Estimates for ideal, clean interfaces

ML-estimated r²SCAN+rVV10 predicts that P6/mmm ThNi2(0001) on I4/mmm Ba2ZrS4(001) (remark: this method failed a lab check: work of separation) has a work of separation of 1.49 J m⁻².
ML-estimated r²SCAN+rVV10 gives P-62m TaN(10-10) on Pnma GdScO3(110) (remark: this method failed a lab check: work of separation) a work of separation of 2.79 J m⁻².
ML-estimated r²SCAN+rVV10 predicts that BaHCl (001) [P4/nmm]/PbSe (111) [Fm-3m] has a work of separation of 0.19 J m⁻².
ML-estimated r²SCAN+rVV10 predicts that Zr2InN (0001) [P63/mmc]/MnAs (10-11) [P63/mmc] has a work of separation of 3.38 J m⁻².
ML-estimated r²SCAN+rVV10 predicts that YCuO2 (11-22) [P63/mmc]/PbS (100) [Fm-3m] has a work of separation of 0.84 J m⁻².
ML-estimated r²SCAN+rVV10 gives Ru (10-10) [P63/mmc]/BaPd (111) [Cmcm] a work of separation of 2.64 J m⁻².
ML-estimated r²SCAN+rVV10 gives Ir (111) [Fm-3m]/HfO2 (101) [P42/nmc] (remark: this method failed a lab check: work of separation) a work of separation of 1.57 J m⁻².
ML-estimated r²SCAN+rVV10 gives P4/mmm PdHg(111) on Cmcm BaCu4S3(021) (remark: this method failed a lab check: work of separation) a work of separation of 1.53 J m⁻².
ML-estimated r²SCAN+rVV10 gives TaN (10-10) [P-6m2]/NbGa3 (001) [I4/mmm] a work of separation of 2.37 J m⁻².
ML-estimated r²SCAN+rVV10 gives TiSi2 (001) [Fddd]/Pt2Te3 (0001) [R-3m] a work of separation of 0.98 J m⁻².
ML-estimated r²SCAN+rVV10 gives P-3m1 SiTe2(0001) on I4/m Ti4O5(101) a work of separation of 2.76 J m⁻².
ML-estimated r²SCAN+rVV10 gives Fe(110) on ZnGa2O4(001) (spinel structure) (remark: this method failed a lab check: a work of adhesion's change between two substrates) a work of separation of 1.7 J m⁻².
ML-estimated r²SCAN+rVV10 predicts that Mo3B2 (110) [P4/mbm]/RbNdSe2 (10-14) [R-3m] (remark: this method failed a lab check: work of separation) has a work of separation of 1.56 J m⁻².
ML-estimated r²SCAN+rVV10 predicts that Ba2ZnAs2 (010) [Ibam]/HgCdO2 (11-1) [C2/m] has a work of separation of 0.98 J m⁻².
ML-estimated r²SCAN+rVV10 predicts that PbBr2 (001) [Pnma]/TlSe (100) [I4/mcm] has a work of separation of 0.33 J m⁻².
ML-estimated r²SCAN+rVV10 predicts that FeNi (101) [P4/mmm]/Sr (0001) [P63/mmc] has a work of separation of 2.1 J m⁻².
ML-estimated r²SCAN+rVV10 predicts that Fe (100) [Im-3m]/W (100) [Im-3m] has a work of separation of 4.81 J m⁻².
ML-estimated r²SCAN+rVV10 gives TiN (100) [Fm-3m]/RbSmO2 (0001) [R-3m] (remark: this method failed a lab check: work of separation) a work of separation of 0.26 J m⁻².
ML-estimated r²SCAN+rVV10 predicts that NaScO2 (10-14) [R-3m]/TaRuSb (110) [F-43m] has a work of separation of 1.05 J m⁻².
ML-estimated r²SCAN+rVV10 gives NiAl (110) [Pm-3m]/Sb2S3 (100) [Pnma] (remark: this method failed a lab check: work of separation) a work of separation of 0.71 J m⁻².
ML-estimated r²SCAN+rVV10 predicts that the rock salt-type NaCl (110)/AgMg (110) interface (remark: this method failed a lab check: a work of adhesion's change between two substrates) has a work of separation of 0.49 J m⁻².
ML-estimated r²SCAN+rVV10 gives Pnma IrGe(001) on P43212 ZnP2(001) (remark: this method failed a lab check: work of separation) a work of separation of 1.36 J m⁻².
ML-estimated r²SCAN+rVV10 predicts that AgGaS2 (110) [I-42d]/TlBiS2 (10-11) [R-3m] has a work of separation of 0.54 J m⁻².
ML-estimated r²SCAN+rVV10 gives Pt (111) [Fm-3m]/Os (10-11) [P63/mmc] a work of separation of 5.56 J m⁻².
ML-estimated r²SCAN+rVV10 gives the FeB-type ZrSi (210)/Al (001) interface (remark: this method has passed no lab check, and failed one on pairs that react) a work of separation of 2.32 J m⁻².
ML-estimated r²SCAN+rVV10 predicts that the rock salt-type ScN (001)/TiAl (101) interface (remark: this method failed its lab check) has a work of separation of 1.44 J m⁻².
ML-estimated r²SCAN+rVV10 predicts that PdSb2 (111) [Pa-3]/Hf2N2S (0001) [P-3m1] (remark: this method failed a lab check: work of separation) has a work of separation of 1.27 J m⁻².
ML-estimated r²SCAN+rVV10 gives Ni3B (010) [Pnma]/WSi2 (110) [I4/mmm] a work of separation of 5.02 J m⁻².
ML-estimated r²SCAN+rVV10 predicts that ScNi2 (111) [Fd-3m]/Ba2SnO4 (001) [I4/mmm] (remark: this method failed a lab check: work of separation) has a work of separation of 1.79 J m⁻².
ML-estimated r²SCAN+rVV10 gives NbN (10-10) [P-6m2]/LiTaO3 (11-20) [R3c] (remark: this method failed a lab check: work of separation) a work of separation of 1.91 J m⁻².
ML-estimated r²SCAN+rVV10 gives I4/mcm CuAl2(211) on R-3m KLaS2(10-14) (remark: this method failed a lab check: work of separation) a work of separation of 0.89 J m⁻².
ML-estimated r²SCAN+rVV10 gives TiGa3 (112) [I4/mmm]/WC (10-10) [P-6m2] a work of separation of 3.09 J m⁻².